README: all listed values are machine-learned estimates of what the stated method would give and should not be cited as calculations or measurements. Some random noise has been added.

We consider the first-neighbour pair formed by Sb substituting for F and the Sb_F substitutional defect in fluorite CaF2, for which the ML-estimated HSE06 binding energy (cost of moving the two defects far apart, all species neutral) is 2.71 eV.
For reference, the ML-estimated HSE06 defect-defect binding energy for the W_i defect directly beside an interstitial Cl atom in Al2O3 (R-3c) (remark: all defects neutral) is about 5.7 eV.
ML-estimated HSE06 pair binding energy (neutral charge states, negative if unbound) for the nearest-neighbour configuration of an extra Mn atom between lattice sites and a single Ga atom replacing In in In2O3: 0.7 eV.
With exchange and correlation described by ML-estimated HSE06, the pair binding energy for the Pt interstitial paired with Te on a host lattice site at nearest-neighbour distance in C (remark: all defects neutral) is about 2.9 eV.
For reference, the ML-estimated HSE06 binding energy (energy released when two neutral defects form a neutral pair) for a complex of an interstitial Co atom and Nb on the Sn sublattice at nearest-neighbour separation in rutile SnO2 is -0.2 eV.
The short answer is that the ML-estimated HSE06 defect binding energy (pair and separate parts all uncharged, positive means bound) for B at a site normally held by Mo adjacent to one Bi atom in place of a host S atom in monolayer MoS2 is 1.70 eV.
Result for a single Sc interstitial next to Bi on the Si sublattice in HfSiO4, ML-estimated HSE06 level, binding energy (cost of moving the two defects far apart, all species neutral): 3.3 eV.
The ML-estimated HSE06 functional places the neutral complex binding energy for interstitial Pd as a nearest neighbour of substitutional La on the Ga site in GaP (F-43m) at about 0.8 eV.
With the ML-estimated HSE06 functional, the pair binding energy for a complex of C substituting for Sr and one As atom in place of a host Sr atom at nearest-neighbour separation in SrTiO3 (I4/mcm) (remark: all defects neutral) works out to 0.8 eV.
As for the V_Sc defect and a single Mn atom replacing Sc in adjacent positions in the Sc2O3 lattice (remark: all defects neutral), the pair binding energy with ML-estimated HSE06 comes out at 1.6 eV.
Next is BAs (F-43m) with O substituting for As sitting right next to Zn occupying one B site, where ML-estimated HSE06 puts the pairing energy (isolated neutral defects minus neutral pair, positive if bound) at 3.0 eV.
Method: ML-estimated HSE06; property: defect binding energy (pair and separate parts all uncharged, positive means bound); structure: a single Cr interstitial with Au at an interstitial site as its nearest neighbour in rhombohedral LaAlO3; value: about 3.07 eV.
The pairwise binding energy that ML-estimated HSE06 assigns to ZnO containing the N_i defect and substitutional Te on the O site as nearest neighbours (remark: all defects neutral) is 0.0 eV.
When a single Al interstitial in the first coordination shell of Co occupying one Zr site in ZrO2 is treated with ML-estimated HSE06, the binding energy (drop in energy from two distant neutral defects to one neutral pair) is 6.3 eV.
